Machine-learning estimates, not calculations

Ba2Nb5O9(001) [P4/mmm]/ErSb(100) [Fm-3m] stack
functional: surrogate r2SCAN+rVV10
work of separation: 1.66 J/m²